formula; symmetry; system; functional; remark; result
Mn1 Pd2 Te2; Ibam; -; ML-r²SCAN; -; imaginary dielectric function ε2 (interband only) at 1.25 eV 23.3
Ba3 Co2 Ni2 Se23 Ta6; C2/c; -; ML-r²SCAN+rVV10; -; energy advantage of parallel spin alignment over the best alternative arrangement -8 meV per magnetic atom
CuAl2Cl8 (copper(II) tetrachloroaluminate); P21/c; -; ML-r²SCAN+U+rVV10; -; spontaneous magnetization 0.034 T
AgBiSCl2; Cmcm; Te on Bi's site; ML-DD-RSH-CAM; further charges may be stable; donor level (+1/0) below Ec 1.08 eV